Approximate values: calculated results with some random noise added.

The approximate r2SCAN meta-GGA value of the segregation energy (from the interior of Al0.5Ga0.5As) for the Be-on-Al or Be-on-Ga substitutional defect at the interface of Al$_{0.5}$Ga$_{0.5}$As on (001) GaAs (0.78·10¹⁴ at./cm²) is -0.10 eV.
In the approximate r2SCAN meta-GGA description of Sn in place of Ge or Si at the interface of Si0.5Ge0.5 on Si(001) (0.84×10¹⁴ per cm²) (remark: the alloy is an ordered stand-in), the segregation energy (from the interior of Si0.5Ge0.5) is about 0.01 eV.
The segregation energy (from the interior of In0.5Ga0.5As) obtained with approximate r2SCAN meta-GGA for the Ge-on-Ga or Ge-on-In substitutional defect at the interface of In$_{0.5}$Ga$_{0.5}$As on (001) InP (0.72·10¹⁴ at./cm²) is about 0.05 eV.
For the Fe-on-Ga or Fe-on-In substitutional defect at the interface of In$_{0.5}$Ga$_{0.5}$P on (001) GaAs (1.56·10¹⁴ at./cm²), the segregation energy (from the interior of In0.5Ga0.5P) at the approximate r2SCAN meta-GGA level of theory is about -0.02 eV.
The predicted segregation energy (from the interior of Si) for O_i at the Ge/Si(110) heterointerface (1.59·10¹⁴ at./cm²), using approximate r2SCAN meta-GGA, is -0.09 eV.
Note on O in place of As or P at the interface of In0.5Ga0.5As on InP(001) (0.72×10¹⁴ per cm²): segregation energy (from the interior of In0.5Ga0.5As) with approximate r2SCAN meta-GGA is -0.3 eV.
Checked the approximate r2SCAN meta-GGA segregation energy (from the interior of Ge) for GaAs on Ge(110) with N incorporated on Ge sites at the interface (1.46·10¹⁴ at./cm²) and got -0.4 eV.
The table lists the approximate r2SCAN meta-GGA segregation energy (from the interior of Si) for the Si$_{0.75}$Ge$_{0.25}$/Si(110) heterojunction with Bi on an interfacial Ge or Si site (1.19·10¹⁴ at./cm²) (remark: the alloy is an ordered stand-in) as -0.05 eV.
Note on phosphorus substituted for germanium or silicon at the interface of Ge grown on Si(001) (1.69·10¹⁴ at./cm²): segregation energy (from the interior of Si) with approximate r2SCAN meta-GGA is 0.0 eV.
For Sn in place of Al or Ga at the interface of Al0.5Ga0.5As on GaAs(001) (1.56×10¹⁴ per cm²), the approximate r2SCAN meta-GGA segregation energy (from the interior of Al0.5Ga0.5As) is 0.05 eV.
With exchange and correlation described by approximate r2SCAN meta-GGA, the segregation energy (from the interior of GaAs) for F as an interstitial at the interface of AlAs on GaAs(001) (0.78×10¹⁴ per cm²) is -0.85 eV.
What does approximate r2SCAN meta-GGA give for the segregation energy (from the interior of In0.5Ga0.5As) of F_i at the In$_{0.5}$Ga$_{0.5}$As/InP(001) heterointerface (0.72·10¹⁴ at./cm²)? -0.3 eV.
If you need the segregation energy (from the interior of Si0.75Ge0.25) for bismuth occupying germanium or silicon sites at the interface of silicon grown on (001)-oriented Si$_{0.75}$Ge$_{0.25}$ (1.66·10¹⁴ at./cm²) (remark: the alloy is an ordered stand-in), approximate HSE06 hybrid DFT gives about 0.01 eV.
For Bi in place of As at the interface of Al0.25Ga0.75As on GaAs(001) (1.56×10¹⁴ per cm²), the approximate r2SCAN meta-GGA segregation energy (from the interior of Al0.25Ga0.75As) is -0.1 eV.
The approximate HSE06 hybrid DFT value of the segregation energy (from the interior of In0.5Ga0.5P) for the Ge-on-Ga or Ge-on-In substitutional defect at the interface of In$_{0.5}$Ga$_{0.5}$P on (001) GaAs (1.56·10¹⁴ at./cm²) is about -0.08 eV.
If you need the segregation energy (from the interior of GaN) for F_i at the In$_{0.25}$Ga$_{0.75}$N/GaN(0001) heterointerface (2.85·10¹⁴ at./cm²), approximate r2SCAN meta-GGA gives about -0.68 eV.
